Estimates from a network trained on simulations for possibly hypothetical materials (not simulated directly)

[ML-DFT-r2SCAN] Be in Cu at 750 K: segregation free energy at grain boundaries (ΔF_seg) = -0.40 eV
[ML-DFT-r2SCAN] Cl in the Co matrix (T = 500 K): segregation free energy at grain boundaries (ΔF_seg) = -1.26 eV
[ML-DFT-r2SCAN] P in the Ru matrix (T = 750 K): segregation free energy at grain boundaries (ΔF_seg) = -1.40 eV
[ML-DFT-r2SCAN] Y in hcp Co at 800 K: segregation free energy at grain boundaries (ΔF_seg) = -1.35 eV
[ML-DFT-r2SCAN] Rh in the Co matrix (T = 550 K): segregation free energy at grain boundaries (ΔF_seg) = -0.23 eV
[ML-DFT-r2SCAN] C in the W matrix (T = 600 K): segregation free energy at grain boundaries (ΔF_seg) = -2.84 eV
[ML-DFT-r2SCAN] Ru in the Al matrix (T = 900 K): segregation free energy at grain boundaries (ΔF_seg) = -0.47 eV
[ML-DFT-r2SCAN] Ba in the Pt matrix (T = 850 K): segregation free energy at grain boundaries (ΔF_seg) = -1.91 eV
[ML-DFT-r2SCAN] Fe in the Mo matrix (T = 900 K): segregation free energy at grain boundaries (ΔF_seg) = -0.60 eV
[ML-DFT-r2SCAN] La in the Al matrix (T = 900 K): segregation free energy at grain boundaries (ΔF_seg) = -1.78 eV
[ML-DFT-r2SCAN] Li in the Cu matrix (T = 500 K): segregation free energy at grain boundaries (ΔF_seg) = -0.25 eV
[ML-DFT-r2SCAN] Mn in Co at 650 K: segregation free energy at grain boundaries (ΔF_seg) = -0.25 eV
[ML-DFT-r2SCAN] Sc in Cu at 550 K: segregation free energy at grain boundaries (ΔF_seg) = -0.83 eV
[ML-DFT-r2SCAN] Bi in the Cu matrix (T = 750 K): segregation free energy at grain boundaries (ΔF_seg) = -1.02 eV
[ML-DFT-r2SCAN] Br in the Al matrix (T = 400 K): segregation free energy at grain boundaries (ΔF_seg) = -1.65 eV
[ML-DFT-r2SCAN] Cd in Mo at 750 K: segregation free energy at grain boundaries (ΔF_seg) = -0.98 eV
[ML-DFT-r2SCAN] O in the Al matrix (T = 400 K): segregation free energy at grain boundaries (ΔF_seg) = -0.37 eV
[ML-DFT-r2SCAN] Ca in the Ir matrix (T = 600 K): segregation free energy at grain boundaries (ΔF_seg) = -1.50 eV
[ML-DFT-r2SCAN] Pd in the Ru matrix (T = 500 K): segregation free energy at grain boundaries (ΔF_seg) = -0.39 eV
[ML-DFT-r2SCAN] Ga in the Rh matrix (T = 750 K): segregation free energy at grain boundaries (ΔF_seg) = -0.32 eV
[ML-DFT-r2SCAN] Bi in the Ti matrix (T = 550 K): segregation free energy at grain boundaries (ΔF_seg) = -0.39 eV
[ML-DFT-r2SCAN] Sr in the Ni matrix (T = 400 K): segregation free energy at grain boundaries (ΔF_seg) = -2.20 eV
[ML-DFT-r2SCAN] F in the Cu matrix (T = 500 K): segregation free energy at grain boundaries (ΔF_seg) = -0.97 eV
[ML-DFT-r2SCAN] Tl in the Pd matrix (T = 600 K): segregation free energy at grain boundaries (ΔF_seg) = -0.27 eV